# Properties predicted by machine learning for known or invented materials (not simulated directly)

In₀.₀₆₂₅Al₀.₉₃₇₅Sb/AlSb (substrate: InP(001)) / ML-HSE06 with spin–orbit coupling (remark: this method failed a lab check) / hole barrier from the first layer into the second: 0.1 eV
GaAs₀.₆₈₇₅P₀.₂₅Sb₀.₀₆₂₅/Si (substrate: Ge(001)) / ML-HSE06 with spin–orbit coupling (remark: this method failed a lab check) / hole barrier from the first layer into the second: 0.1 eV
Zn₀.₈₇₅Cd₀.₁₂₅Se/In₀.₆₈₇₅Al₀.₂₅Ga₀.₀₆₂₅As (substrate: Zn₀.₈₇₅Cd₀.₁₂₅Se(001)) / ML-HSE06 with spin–orbit coupling (remark: this method failed a lab check) / hole barrier from the first layer into the second: -0.9 eV
CdS0.75Te0.25/AlSb on AlSb(110) / ML-HSE06 with spin–orbit coupling (remark: this method failed a lab check) / hole barrier from the first layer into the second: -1.0 eV
In₀.₇₅Al₀.₀₆₂₅Ga₀.₁₈₇₅P/AlP (substrate: AlAs₀.₆₂₅Sb₀.₃₇₅(001)) / ML-HSE06 with spin–orbit coupling (remark: this method failed a lab check) / hole barrier from the first layer into the second: 0.2 eV
CdS₀.₈₁₂₅Se₀.₁₈₇₅/GaAs (substrate: InP(001)) / ML-HSE06 with spin–orbit coupling (remark: this method failed a lab check) / hole barrier from the first layer into the second: -1.3 eV
In₀.₃₁₂₅Ga₀.₆₈₇₅Sb/InAs (substrate: In₀.₁₂₅Al₀.₈₇₅Sb(001)) / ML-HSE06 with spin–orbit coupling (remark: this method failed a lab check) / hole barrier from the first layer into the second: 0.5 eV
GaAs₀.₃₇₅Sb₀.₆₂₅/GaAs (substrate: GaAs(001)) / ML-HSE06 with spin–orbit coupling (remark: this method failed a lab check) / hole barrier from the first layer into the second: 0.8 eV
InAs₀.₈₇₅Sb₀.₁₂₅/Hg₀.₅₆₂₅Mg₀.₄₃₇₅S (substrate: InP(001)) / ML-HSE06 with spin–orbit coupling (remark: this method failed a lab check) / hole barrier from the first layer into the second: 1.4 eV
In₀.₁₈₇₅Al₀.₁₂₅Ga₀.₆₈₇₅Sb/Al₀.₃₇₅Ga₀.₆₂₅Sb (substrate: InAs(110)) / ML-HSE06 with spin–orbit coupling (remark: this method failed a lab check) / hole barrier from the first layer into the second: 0.2 eV
In0.875Al0.125P/GaSb on In0.4375Ga0.5625As(001) / ML-HSE06 with spin–orbit coupling (remark: this method failed a lab check) / hole barrier from the first layer into the second: -1.4 eV
In₀.₇₅Al₀.₁₈₇₅Ga₀.₀₆₂₅As₀.₇₅Sb₀.₂₅/AlAs₀.₀₆₂₅Sb₀.₉₃₇₅ (substrate: InP(001)) / ML-HSE06 with spin–orbit coupling (remark: this method failed a lab check) / hole barrier from the first layer into the second: -0.1 eV
In₀.₂₅Al₀.₆₂₅Ga₀.₁₂₅As₀.₂₅P₀.₇₅/Hg₀.₃₁₂₅Cd₀.₁₈₇₅Mg₀.₅S₀.₃₁₂₅Se₀.₆₈₇₅ (substrate: In₀.₃₇₅Al₀.₆₂₅As(001)) / ML-HSE06 with spin–orbit coupling (remark: this method failed a lab check) / hole barrier from the first layer into the second: 0.6 eV
In₀.₃₁₂₅Al₀.₆₈₇₅P/In₀.₄₃₇₅Al₀.₅Ga₀.₀₆₂₅P (substrate: InP(001)) / ML-HSE06 with spin–orbit coupling (remark: this method failed a lab check) / hole barrier from the first layer into the second: 0.0 eV
In₀.₅₆₂₅Ga₀.₄₃₇₅As/CdS₀.₂₅Se₀.₇₅ (substrate: InP(001)) / ML-HSE06 with spin–orbit coupling (remark: this method failed a lab check) / hole barrier from the first layer into the second: 0.8 eV
ZnS₀.₁₈₇₅Te₀.₈₁₂₅/Ge (substrate: InP(001)) / ML-HSE06 with spin–orbit coupling (remark: this method failed a lab check) / hole barrier from the first layer into the second: -0.8 eV
In₀.₃₇₅Ga₀.₆₂₅As₀.₈₁₂₅Sb₀.₁₈₇₅/In₀.₈₇₅Ga₀.₁₂₅As₀.₅P₀.₅ (substrate: InP(001)) / ML-HSE06 with spin–orbit coupling (remark: this method failed a lab check) / hole barrier from the first layer into the second: 0.4 eV
In0.4375Ga0.5625As0.625P0.375/GaP on GaAs(110) / ML-HSE06 with spin–orbit coupling (remark: this method failed a lab check) / hole barrier from the first layer into the second: 0.3 eV
In0.4375Ga0.5625As/AlAs0.625P0.25Sb0.125 on GaAs(001) / ML-HSE06 with spin–orbit coupling (remark: this method failed a lab check) / hole barrier from the first layer into the second: 0.5 eV
Hg₀.₀₆₂₅Cd₀.₉₃₇₅S/In₀.₄₃₇₅Ga₀.₅₆₂₅P (substrate: GaAs(001)) / ML-HSE06 with spin–orbit coupling (remark: this method failed a lab check) / hole barrier from the first layer into the second: -0.8 eV
Ge/Si₀.₇₁₈₇₅Ge₀.₂₁₈₇₅Sn₀.₀₆₂₅ (substrate: GaAs(001)) / ML-HSE06 with spin–orbit coupling (remark: this method failed a lab check) / hole barrier from the first layer into the second: 0.4 eV
In₀.₁₈₇₅Ga₀.₈₁₂₅As₀.₅₆₂₅Sb₀.₄₃₇₅/In₀.₆₈₇₅Ga₀.₃₁₂₅As₀.₅P₀.₅ (substrate: InP(110)) / ML-HSE06 with spin–orbit coupling (remark: this method failed a lab check) / hole barrier from the first layer into the second: 0.6 eV
Hg₀.₆₈₇₅Mg₀.₃₁₂₅S/Cd₀.₈₁₂₅Mg₀.₁₈₇₅Se (substrate: MgS₀.₃₁₂₅Se₀.₆₈₇₅(001)) / ML-HSE06 with spin–orbit coupling (remark: this method failed a lab check) / hole barrier from the first layer into the second: -0.2 eV
In₀.₅Al₀.₁₈₇₅Ga₀.₃₁₂₅As/InAs₀.₈₇₅Sb₀.₁₂₅ (substrate: InP(001)) / ML-HSE06 with spin–orbit coupling (remark: this method failed a lab check) / hole barrier from the first layer into the second: -0.4 eV